# Machine-learning estimates

ZrOs on O-terminated diamond(001)
functional: ML-r²SCAN with HSE06 band edges
remark: this method failed a lab check
n-SBH: 3.9 eV

VAu2 on β-Ga2O3(001)
functional: ML-r²SCAN with HSE06 band edges
remark: this method failed a lab check
n-SBH: 0.4 eV

NbO/InGaAs2(001) contact
functional: ML-r²SCAN with HSE06 band edges
remark: this method failed a lab check
n-SBH: 0.0 eV

YB12 on GaSb(110)
functional: ML-r²SCAN with HSE06 band edges
remark: this method failed a lab check
n-SBH: 0.3 eV

Pt3In on O-terminated diamond(111)
functional: ML-r²SCAN with HSE06 band edges
remark: this method failed a lab check
n-SBH: 3.7 eV

Zr2Pd on 3C-SiC(110)
functional: ML-r²SCAN with HSE06 band edges
remark: this method failed a lab check
n-SBH: 0.4 eV

CoZn13/AlAs(001) contact
functional: ML-r²SCAN with HSE06 band edges
remark: this method failed a lab check
n-SBH: 0.9 eV

TiPt3 on Ga2AsP(110)
functional: ML-r²SCAN with HSE06 band edges
remark: this method failed a lab check
n-SBH: 1.0 eV